compound	space group	theory	efficiency of an ideal solar cell 0.5 μm thick by direct absorption [%]
RbInCl2F2	P4/mmm	ML-r2SCAN+rVV10 shifted to the HSE06 gap	0.1
NaLiKBr$_3$	No. 11	ML-r2SCAN+rVV10 shifted to the HSE06 gap	0.0
bismuth pyrostannate (Bi$_2$Sn$_2$O$_7$)	No. 227	ML-r2SCAN shifted to the HSE06 gap	0.0
KAg$_2$ScBr$_6$	No. 146	ML-r2SCAN+rVV10 shifted to the HSE06 gap	0.6
MgCoTi(PO4)3	R3c, #161	ML-r2SCAN+U shifted to the HSE06 gap	5.2
Zn$_2$MnHf$_2$O$_8$	No. 15	ML-r2SCAN+U shifted to the HSE06 gap	0.6
Li2BaCeF8	I-4m2	ML-r2SCAN shifted to the HSE06 gap	0.0
InNi$_2$MoS$_2$O$_{11}$	No. 1	ML-r2SCAN+U shifted to the HSE06 gap	2.1
KBr	P63mc	ML-r2SCAN shifted to the HSE06 gap	0.0
Si$_9$H$_{20}$Cl$_2$O$_4$Zr	No. 25	ML-r2SCAN+rVV10 shifted to the HSE06 gap	1.0
PtF3	Im-3	ML-r2SCAN shifted to the HSE06 gap	18.9
SrInAgCl$_6$	No. 163	ML-r2SCAN+rVV10 shifted to the HSE06 gap	0.0
Ca$_2$Hf$_{15}$SiO$_{35}$	No. 132	ML-r2SCAN+rVV10 shifted to the HSE06 gap	0.1
Fr$_2$PtTe$_2$	No. 71	ML-r2SCAN+rVV10 shifted to the HSE06 gap	9.3
KScOI4	P21/c	ML-r2SCAN+U+rVV10 shifted to the HSE06 gap	10.2
ScSnMoF$_6$	No. 102	ML-r2SCAN+U shifted to the HSE06 gap	0.6
Cs$_3$Sc(VO$_4$)$_2$	No. 12	ML-r2SCAN shifted to the HSE06 gap	0.0
Co$_2$Pd$_3$O$_9$	No. 2	ML-r2SCAN shifted to the HSE06 gap	22.5
RbGaGeTe$_4$	No. 115	ML-r2SCAN+rVV10 shifted to the HSE06 gap	10.8
Ba$_3$O$_2$Te	No. 157	ML-r2SCAN+rVV10 shifted to the HSE06 gap	6.5
ZrMo2S3O3	R3	ML-r2SCAN+rVV10 shifted to the HSE06 gap	19.1
K$_3$TcO$_3$	No. 63	ML-r2SCAN shifted to the HSE06 gap	1.8
SrYbSi4N7	P63mc	ML-r2SCAN shifted to the HSE06 gap	0.7
Sr$_6$Ni$_5$O$_{15}$	No. 150	ML-r2SCAN+U shifted to the HSE06 gap	7.2